Surrogate-model predictions

Within ML-estimated r²SCAN+rVV10, Fm-3m PrH2(110) on top of I-42d AgGaTe2(101) (remark: this method failed a lab check: work of separation) is found to have a work of separation of 1.3 J/m2. Fm-3m GdSb(100) on top of Pm-3m TbZn(111) was studied in ML-estimated r²SCAN+rVV10, where its work of separation equals 2.07 J/m2. Fm-3m Pd(110) on P4mm BaTiO3(100) was studied in ML-estimated r²SCAN+rVV10 (remark: this method failed a lab check: work of separation), where its work of separation equals 1.76 J/m2. Fm-3m Rb2PtCl6(100) on top of P42/mnm SnO2(100) was studied in ML-estimated r²SCAN+rVV10, where its work of separation equals 0.23 J/m2. P4/mbm Hf3Si2(111) on top of I4/m Zr5Te4(110) was studied in ML-estimated r²SCAN+rVV10, where its work of separation equals 2.04 J/m2. Within ML-estimated r²SCAN+rVV10, Pnma Nb2C(201) on top of P6/mmm AlB2(10-12) is found to have a work of separation of 3.83 J/m2. Within ML-estimated r²SCAN+rVV10, P4/mbm Nb3Si2(110) on Pm-3m FeCo(110) is found to have a work of separation of 4.43 J/m2. Within ML-estimated r²SCAN+rVV10, R-3m Ti5Al2C3(0001) on top of Pmmm KAuO2(001) (remark: this method failed a lab check: work of separation) is found to have a work of separation of 0.32 J/m2. Within ML-estimated r²SCAN+rVV10, P63/mmc TiSe(10-10) on top of P-421m BaS3(001) (remark: this method failed a lab check: work of separation) is found to have a work of separation of 1.66 J/m2. P63/mmc ScTe(10-11) on top of Fm-3m Ag(100) was studied in ML-estimated r²SCAN+rVV10, where its work of separation equals 1.66 J/m2. I-42d CuInS2(110) on top of F-43m ThNiSn(110) was studied in ML-estimated r²SCAN+rVV10, where its work of separation equals 1.75 J/m2. Pm-3m BaNbO3(111) on top of Fm-3m Li2Se(111) was studied in ML-estimated r²SCAN+rVV10 (remark: this method failed a lab check: work of separation), where its work of separation equals 1.03 J/m2.